compound & space group & case & functional & remark & result \\
\hline
CsK$_{2}$Tl$_{5}$Br$_{16}$ & #19 & - & ML-r2SCAN+rVV10 & - & shear modulus 5.5 GPa \\
C14 YRu$_{2}$ & - & (10-12) slab & ML-RPBE & - & RPBE-calculated adsorption energy E$_{ads}$ for OH -1.57 eV \\
SiO$_{2}$(110) (I-42d) covered by KErS$_{2}$(10-11) & - & - & ML-r2SCAN+rVV10 & this method failed a lab check & work per unit area to separate the interface into two free surfaces 1.34 J m-2 \\
non-crystalline Si$_{0.63}$Al$_{0.37}$O$_{1.81}$ & - & - & an ML model of a learned potential & - & volumetric mass density 2.36 g/cm^3 \\